Estimates for ideal, clean interfaces

Within surrogate r2SCAN+rVV10, Co(111) (Fm-3m)/AuSn4(001) (Ccce) is found to have a W_sep of 2.48 J m-2.

Within surrogate r2SCAN+rVV10, Fm-3m InTe(110) on R-3m KPrS2(10-14) (remark: this method failed a lab check: work of separation) is found to have a W_sep of 0.48 J m-2.

Fm-3m Rb2Te(111) on Fd-3m Si(110) was studied in surrogate r2SCAN+rVV10, where its W_sep equals 0.57 J m-2.

Within surrogate r2SCAN+rVV10, PdAs2(100) (Pa-3)/NbGa3(001) (I4/mmm) is found to have a W_sep of 2.22 J m-2.

Ca2ZnN2(001) (I4/mmm)/InP(110) (F-43m) was studied in surrogate r2SCAN+rVV10, where its W_sep equals 0.71 J m-2.

Within surrogate r2SCAN+rVV10, RuO2(101) (P4_2/mnm)/Fe(100) (Im-3m) is found to have a W_sep of 3.65 J m-2.

Within surrogate r2SCAN+rVV10, Pnma CaTiO3(010) on Fd-3m Ge(110) is found to have a W_sep of 0.85 J m-2.

Mg3Sb2(0001) (P-3m1)/GaAs(110) (F-43m) was studied in surrogate r2SCAN+rVV10, where its W_sep equals 0.79 J m-2.

Within surrogate r2SCAN+rVV10, Pm-3m TbHg(111) on Im-3m V(110) is found to have a W_sep of 3.05 J m-2.

Within surrogate r2SCAN+rVV10, the TiAl(101)/TiAl-terminated Ti3AlN(001) interface (remark: this method has passed no lab check, and failed one on pairs that react) is found to have a W_sep of 3.1 J m-2.

PrHg(111) (Pm-3m)/Ta2AlC(0001) (P6_3/mmc) was studied in surrogate r2SCAN+rVV10, where its W_sep equals 3.03 J m-2.

CuAl2(110) (I4/mcm)/ScAlN2(010) (Pmc2_1) [wurtzite (10-10)] was studied in surrogate r2SCAN+rVV10 (remark: this method failed a lab check: work of separation), where its W_sep equals 1.99 J m-2.

V3Sb(100) (Pm-3n)/Ti9Se2(010) (Pbam) was studied in surrogate r2SCAN+rVV10, where its W_sep equals 2.91 J m-2.

ZnSnF6(01-12) (R-3)/HfO2(010) (Pbca) was studied in surrogate r2SCAN+rVV10, where its W_sep equals 1.83 J m-2.

HgPo(110) (Fm-3m)/BaAg2(011) (Imma) was studied in surrogate r2SCAN+rVV10, where its W_sep equals 1.6 J m-2.

ScPd3(100) (Pm-3m)/Yb(110) (Fm-3m) was studied in surrogate r2SCAN+rVV10, where its W_sep equals 2.74 J m-2.

Within surrogate r2SCAN+rVV10, Ni(100) (Fm-3m)/V3B2(201) (P4/mbm) is found to have a W_sep of 5.09 J m-2.

SnSb2Te4(0001) (R-3m)/Sr4As2O(101) (I4/mmm) was studied in surrogate r2SCAN+rVV10, where its W_sep equals 0.61 J m-2.

HfTe2(0001) (P-3m1)/NbN(10-10) (P-6m2) was studied in surrogate r2SCAN+rVV10, where its W_sep equals 0.45 J m-2.

La(111) on BaO-ended BaZrO3(001) (cubic perovskite structure) was studied in surrogate r2SCAN+rVV10 (remark: this method failed a lab check: a work of adhesion's change between two substrates), where its W_sep equals 1.09 J m-2.

Within surrogate r2SCAN+rVV10, LaSn3(110) (Pm-3m)/PtGe2(110) (Pnnm) is found to have a W_sep of 1.42 J m-2.

Within surrogate r2SCAN+rVV10, Fm-3m HfB12(111) on R-3c Ti2O3(0001) is found to have a W_sep of 3.83 J m-2.

Li(110) (Im-3m)/NaMgF3(001) (Pnma) was studied in surrogate r2SCAN+rVV10 (remark: this method failed a lab check: work of separation), where its W_sep equals 0.67 J m-2.

Within surrogate r2SCAN+rVV10, CuS(0001) (P6_3/mmc)/WO3(001) (P4/nmm) (remark: this method failed a lab check: work of separation) is found to have a W_sep of 0.71 J m-2.